Rough figures, taken from calculations and perturbed at random

According to approximate HSE06, Y at a site normally held by Hf paired with the C-on-O substitution at nearest-neighbour distance in monoclinic HfO2 [P21/c] has a binding energy (positive if they attract) (C_O(-2) + Y_Hf(-1) → C_O–Y_Hf(-3)) of -1.31 eV.